crystal, space group, case, method, remark, result
CuPuVS4 (copper plutonium vanadium sulfide), "Pmma, orthorhombic", -, ML-DFT-HSE06, -, estimated band gap 0.00 eV
MgCoFe2Mo2O8, C2/m, (001) surface, ML-r²SCAN+U, -, ionisation energy 4.33 eV
TlMoNbO6 (thallium molybdenum niobium oxide), "Ima2, orthorhombic", (010) face, ML-r²SCAN+rVV10, -, surface formation energy 0.69 J/m²
YUSe4 (yttrium uranium selenide), "P2/m, monoclinic", -, ML-r²SCAN+rVV10, -, conduction-band effective mass 6.1 mₑ
Y4Bi3S8 (yttrium bismuth sulfide), "I4/mmm, tetragonal", "neutral bismuth-site vacancy (VBi), Bi-rich", ML-DFT-r2SCAN, -, formation enthalpy -0.54 eV
RbNa2Ge2Br7, "P-1, triclinic", -, ML-r²SCAN+rVV10, -, valence-band hole effective mass 0.72 mₑ
CdS(110) [F-43m] grown on InSe(0001) [P-6m2], -, -, ML-r²SCAN+rVV10, this method failed a lab check, work of separation 0.24 J/m²
BaCa6Hf12Ni2Ag4, R-3m, -, ML-DFT-r2SCAN, -, plasma energy ħω_p 1.98 eV
"In2O3(110) [Ia-3] grown on TaNi2(112) [I4/mmm], fit 3", -, -, ML-r²SCAN+rVV10, this method failed a lab check, work of separation 3.41 J/m²
Fe in Ta at 600 K, -, -, ML-DFT-r2SCAN, -, Gibbs energy of GB segregation -0.92 eV
Cu-Cd-In compound CuCdIn, "Fmmm, orthorhombic", (031) face, ML-DFT-r2SCAN, -, surface formation energy 0.67 J/m²
amorphous Al67Si33 oxynitride with 39% N, -, -, an ML model of a learned potential, -, mass density ρm 2.90 g/cm^3
Ti2CCl2/1L WSSe (S side down), -, -, ML-r²SCAN+rVV10 with HSE06 band edges, this method failed a lab check, ΦBn 0.72 eV
TiSi(001) [Pnma]/YScO3(110) [Pnma] interface, -, -, ML-r²SCAN+rVV10 with HSE06 band edges, this method failed a lab check, ΦBn 2.44 eV
a-AsBSe8, -, -, ML-r²SCAN+rVV10, a learned potential made the glass, elastic modulus (E) 13.6 GPa
C6H6AgGe3O5, "Pnma, orthorhombic", -, ML-DFT-HSE06, -, estimated band gap 3.95 eV
AlSb (aluminum antimonide), "Ima2, orthorhombic", "(010) face, from the bulk band edges", ML-DFT-HSE06, -, ionisation energy 5.17 eV
Cu2HgSiSe2S2, "Fmm2, orthorhombic", phosphorus on the silicon site (PSi), ML-r²SCAN with HSE06 band edges, further charges may be stable, ε(+1/0) − Ev 1.26 eV
BiRhSe (bismuth rhodium selenide), "P213, cubic", iodine on the selenium site (ISe), ML-DD-RSH-CAM, further charges may be stable, ε(+1/0) − Ev 0.61 eV
In0.1875Al0.75Ga0.0625As0.1875P0.8125/In0.5625Ga0.4375As0.0625P0.9375 heterojunction grown on Zn0.0625Cd0.9375Se(110), -, -, ML-HSE06 + spin-orbit coupling, this method failed a lab check, conduction band lineup (In0.5625Ga0.4375As0.0625P0.9375 measured from In0.1875Al0.75Ga0.0625As0.1875P0.8125) -0.31 eV
Si0.34375Ge0.65625/Si0.3125Ge0.6875 heterojunction grown on GaAs(001), -, -, ML-HSE06 + spin-orbit coupling, this method failed a lab check, conduction band lineup (Si0.3125Ge0.6875 measured from Si0.34375Ge0.65625) 0.04 eV
Cu(111) [Fm-3m]/As2Se3(010) [P21/c] interface, -, -, ML-r²SCAN+rVV10 with HSE06 band edges, this method failed a lab check, ΦBn 1.03 eV
"a-Y–Sr–O–N (35.2 at.% Y, 12.4 at.% Sr, 27.3 at.% O and 25.2 at.% N)", -, -, ML-r²SCAN+rVV10, a learned potential made the glass, elastic modulus (E) 81 GPa
La8Cu3O16 (lanthanum copper oxide), "P21/c, monoclinic", -, ML-DFT-r2SCAN, -, valence-band hole effective mass 4.8 mₑ